# Properties predicted by machine learning for materials that may not exist (not simulated directly)

[ML-r²SCAN] cubic CoAu₂ [Fm-3m], (111) face: E_vac − EF = 5.0 eV